crystal; space group; theory; ρλ [×10⁻¹⁶ Ω m²]
tetragonal Pd2Co; I4/mcm; ML-r2SCAN; 9.7
rhombohedral NiIr2Si4; R-3m; ML-r2SCAN; 10.7
Zr6GaIn5; P2/m; ML-r2SCAN; 14.6
monoclinic BaLa(FeO3)2; C2/c; ML-r2SCAN; 118
cubic Ca3Rh4Sn4; I-43m; ML-r2SCAN; 29.6
triclinic CrFe2Sb; P1; ML-r2SCAN; 33.8
monoclinic ordered Ca0.5Sr2.5Au2; C2/m; ML-r2SCAN; 26.8
tetragonal Ta4N; I4/mmm; ML-r2SCAN; 10.7